Machine-learning estimates for materials that may not exist (not calculations):

amorphous Si67Zr33 oxide; ML-r2SCAN with HSE06's shift (remark: a learned potential made the glass; this method failed a lab check); predicted Tauc gap 5.8 eV